Estimates, from a fitted model

# ML-estimated fundamental band gap [eV]; ML-estimated formation enthalpy [eV per atom]
K3O3Sm | 3.85 -2.31
Zn0.98Cd0.02Se | 2.63 -0.85
Li2Eu1.89K0.11Nb3O10 | 1.94 -3.02
Ba0.9Nb0.1S | 2.01 -2.24
HfS0.51Se1.49 | 1.34 -1.56
AgGeLaS4 | 2.85 -1.17
Mg1.99Cd0.01Sn | 0.36 -0.25
BrNa6PS5 (F-43m, no. 216) | 3.30 -1.25
Na3S3Yb | 2.60 -1.68
RbTiAs0.03P0.97O5 | 3.33 -2.84
BiCl0.7F0.3O (P4/nmm, no. 129) | 3.38 -1.53
Mn5O7.2N0.8 | 2.61 -1.76
LiH3S2O6 | 6.83 -1.33
AlCuS6Y2 | 1.94 -1.66
Cd0.88Ga0.12O | 2.56 -1.42
Zr0.75Ti0.25S3 | 1.59 -1.50
B8Be8H4O25W | 4.67 -2.55
CaGa2SiS6 | 3.58 -1.24
BaF9Mn | 2.67 -2.47
Na2PtS2 (Cmc21, no. 36) | 1.58 -0.97
Ga6S7 | 2.63 -1.03
Zn0.9Mg0.1GeP2 (I-42d, no. 122) | 2.01 -0.28
CsDyMo2O8 | 3.77 -2.53
K2LiSe4V | 1.69 -1.12
Tl1.94Cs0.06GeTe3 | 0.46 -0.26
Ba3Ho2P4Se16 | 2.17 -1.15
K1.96Na0.04SbCl3F2 | 4.10 -2.06
KBeBi | 0.54 -0.22
RbSbSe3Zn | 1.75 -0.77
BiSbGdO4Cl0.25Br0.75 (P4/mmm, no. 123) | 2.18 -2.15
Cs2AgBiBr2.58I3.42 | 2.07 -1.10
Cr2Cu0.09Zn0.91O4 | 2.75 -2.26